Rough figures, taken from calculations and perturbed at random.

Next is the F_O–N_O complex in anatase TiO₂ (remark: F_O–N_O(+8) may not be converged), where approximate r2SCAN puts the metastable transition level (+7/+8) above Ev at about -0.06 eV.
With approximate HSE06, the metastable acceptor level (-1/0) above Ev for the V_Hf–V_O complex in ferroelectric orthorhombic HfO₂ (remark: the host may rearrange around v_Hf–v_O(0)) is about 1.53 eV.
When V_O in α-BeO is treated with approximate HSE06, the metastable triple acceptor level (-3/-2) above Ev is 8.95 eV.
What does approximate r2SCAN give for the metastable donor level (0/+1) above Ev of the Ge_La–Oᵢ complex in hexagonal La₂O₃ (P-3m1, #164)? about 1.07 eV.
Checked the approximate r2SCAN metastable transition level (+3/+4) above Ev for the Si_C–Cᵢ complex in 4H-SiC (P6₃mc, #186) (remark: Si_C–C_i(+4) has rearranged away from the named sites; Si_C–C_i(+4) may not be converged) and got about 0.99 eV.
Based on approximate HSE06, the metastable triple acceptor level (-3/-2) above Ev for the Cd_In–V_In complex in ZB InP (remark: Cd_In–v_In can rearrange into a lower defect) is estimated at 1.5 eV.
For Oᵢ in baddeleyite-type HfO₂, the approximate r2SCAN metastable double acceptor level (-2/-1) above Ev is 1.21 eV.
